Estimated by a model fitted to DFT

When a sulfur–scandium defect pair (S_O–Sc_Al) in theta-alumina in C2/m, #12 is calculated with ML-HSE06, the binding energy (positive if they attract) (S_O(+2) + Sc_Al(0) → S_O–Sc_Al(+2)) is 0.35 eV. When a copper–chromium defect pair (Cu_Ga–Cr_i) in zincblende gallium arsenide is calculated with estimated HSE06 (remark: shallow levels aren't counted), the transition level above valence band (0/-1) is 0.81 eV. When a vacancy–beryllium defect pair (V_Ga–Be_i) in wurtzite gallium nitride is calculated with ML-estimated HSE06, the binding energy (positive if they attract) (v_Ga(0) + Be_i(+2) → v_Ga–Be_i(+2)) is 2.1 eV. When a beryllium–indium defect pair (Be_Ge–In_Ge) in rutile germanium dioxide is calculated with ML-predicted HSE06, the binding energy (positive if they attract) (Be_Ge(0) + In_Ge(0) → Be_Ge–In_Ge(0)) is 1.1 eV. We ran ML-HSE06 on a vacancy–sodium defect pair (V_In–Na_i) in bixbyite indium oxide (remark: shallow levels aren't counted) and found that its transition level above valence band (+1/-2) is 1.54 eV. When Ag on Si's site next to a vacancy of Si in diamond cubic Si in Fd-3m is calculated with ML-predicted HSE06, the binding energy (positive if they attract) (between neutral defects) is 3.02 eV. We ran ML-estimated HSE06 on an oxygen–lithium defect pair (O_C–Li_i) in 4H-silicon carbide in P6_3mc, #186 and found that its binding energy (positive if they attract) (Fermi level at the valence band's top) is -0.86 eV. When Sr on Zr's site next to Ta on Hf's site in HfZrO4 in Pc (an ordered alloy) is calculated with ML-predicted HSE06, the binding energy (positive if they attract) (Sr_Zr(0) + Ta_Hf(+1) → Sr_Zr–Ta_Hf(+1)) is 0.27 eV. When migration of the W_In–V_In pair in indium phosphide in F-43m, #216 (zinc-blende, q = 0) is calculated with ML-estimated HSE06, the migration barrier is 2.4 eV. We ran ML-estimated HSE06 on migration of the Cl_O–V_O pair in magnesium oxide in Fm-3m, #225 (rock-salt, q = +3) and found that its migration barrier is 2.28 eV. When a tantalum–vacancy defect pair (Ta_B–V_N) in hexagonal boron nitride is calculated with surrogate HSE06, the binding energy (positive if they attract) (Fermi level at mid-gap) is 3.77 eV. When a sodium–oxygen defect pair (Na_Hf–O_i) in o-hafnium oxide in Pca2_1, #29 is calculated with ML-predicted HSE06 (remark: shallow levels aren't counted), the transition level below conduction band (-1/-3) is 4.14 eV. When S on O's site next to W on La's site in hexagonal La2O3 in P-3m1 is calculated with ML-HSE06 (remark: shallow levels aren't counted), the transition level above valence band (+2/+1) is 2.92 eV. We ran ML-estimated HSE06 on interstitial H next to interstitial Li in monoclinic ZrO2 in P21/c and found that its binding energy (positive if they attract) (H_i(+1) + Li_i(+1) → H_i–Li_i(+2)) is -0.04 eV. We ran ML-predicted HSE06 on an yttrium–vacancy defect pair (Y_Si–V_N) in disilicon dinitride oxide in Cmc2_1, #36 (remark: shallow levels aren't counted) and found that its transition level above valence band (-1/-2) is 4.84 eV. When a germanium–lutetium defect pair (Ge_Zn–Lu_Zn) in zincblende zinc sulfide in F-43m, #216 is calculated with surrogate HSE06, the binding energy (positive if they attract) (between neutral defects) is 0.45 eV. We ran ML-HSE06 on Mg on Ga's site next to interstitial Ga in beta-Ga2O3 in C2/m and found that its binding energy (positive if they attract) (between neutral defects) is 4.17 eV. When B on Be's site next to Te on O's site in wurtzite BeO in P63mc is calculated with ML-predicted HSE06 (remark: shallow levels aren't counted), the transition level above valence band (+2/+1) is 1.39 eV. When vanadium incorporated on the germanium sublattice next to an interstitial manganese atom in zincblende Si0.5Ge0.5 (ordered alloy phase) is calculated with surrogate HSE06, the binding energy (positive if they attract) (vanadium_Ge(-1) + Mn_i(+1) → vanadium_Ge–Mn_i(0)) is 1.02 eV. When migration of the Cr_Zr–V_Zr pair in zirconium nitride in Fm-3m, #225 (rock-salt) is calculated with surrogate r2SCAN, the migration barrier is 3.79 eV. When migration of the Ga_Si–V_Si pair in cobalt disilicide in Fm-3m, #225 (fluorite-type) is calculated with estimated r2SCAN, the migration barrier is 2.05 eV. When a manganese–tin defect pair (Mn_Sc–Sn_Sc) in cubic scandium oxide in Ia-3, #206 is calculated with surrogate HSE06, the binding energy (positive if they attract) (Mn_Sc(-2) + Sn_Sc(+1) → Mn_Sc–Sn_Sc(-1)) is 0.71 eV. We ran surrogate HSE06 on Si on W's site next to interstitial Li in 2H-WSe2 in P63/mmc (remark: shallow levels aren't counted) and found that its transition level above valence band (+1/0) is 0 eV. When a niobium–vacancy defect pair (Nb_Al–V_Al) in wurtzite aluminum nitride is calculated with ML-predicted HSE06, the binding energy (positive if they attract) (between neutral defects) is 5.39 eV. We ran surrogate r2SCAN on migration of the N_O–V_O pair in zinc oxide in P6_3mc, #186 (wurtzite, q = +3) and found that its migration barrier is 1.43 eV. When an indium–tantalum defect pair (In_Ti–Ta_Ti) in rutile titanium dioxide is calculated with ML-predicted HSE06, the binding energy (positive if they attract) (In_Ti(-1) + Ta_Ti(0) → In_Ti–Ta_Ti(-1)) is 0.04 eV. When a substitutional germanium impurity next to an interstitial vanadium atom in carbon in Fd-3m, #227 is calculated with surrogate HSE06 (remark: shallow levels aren't counted), the transition level above valence band (0/-1) is 4.43 eV. We ran ML-estimated HSE06 on a strontium–copper defect pair (Sr_Y–Cu_i) in cubic yttrium oxide in Ia-3, #206 (remark: shallow levels aren't counted) and found that its transition level above valence band (+2/+1) is 0.64 eV. We ran ML-predicted r2SCAN on vanadium diffusing interstitially in tin dioxide in P4_2/mnm, #136 (rutile, q = +2) and found that its migration barrier is 1.03 eV. We ran estimated HSE06 on a magnesium–scandium defect pair (Mg_Si–Sc_Si) in alpha-quartz silica in P3_221, #154 (remark: shallow levels aren't counted) and found that its transition level above valence band (-1/-2) is 4.02 eV. We ran ML-predicted r2SCAN on Li migration by the vacancy mechanism in GaP in F-43m (zinc-blende, on Ga's site, paired with a vacancy of Ga, charge -5) and found that its migration barrier is 1.82 eV. We ran estimated HSE06 on gallium diffusing interstitially in aluminum arsenide in F-43m, #216 (zinc-blende, q = 0) and found that its migration barrier is 1.3 eV.